Rough figures, taken from calculations and perturbed at random.

Applied to Cl_i at the Ge/Si(001) heterointerface (0.84×10¹⁴ cm⁻²) (remark: another sort of site lies lower), approximate r²SCAN gives the segregation energy (from the interior of Ge) as about -0.3 eV.
Within the approximate r²SCAN approximation, the segregation energy (from the interior of Si0.5Ge0.5) for substitutional Sb on Ge or Si sites at the Si0.5Ge0.5/Ge(001) interface (0.78×10¹⁴ cm⁻²) (remark: the alloy is an ordered stand-in) takes the value 0.1 eV.
Approximate HSE segregation energy (from the interior of Si) for interstitial Na at the Si0.75Ge0.25/Si(001) interface (1.69×10¹⁴ cm⁻²) (remark: the alloy is an ordered stand-in): -0.15 eV.
For B substituting for Ge or Si at the Si0.5Ge0.5/Si(110) heterointerface (1.19×10¹⁴ cm⁻²) (remark: the alloy is an ordered stand-in), the approximate HSE segregation energy (from the interior of Si) is about -0.28 eV.
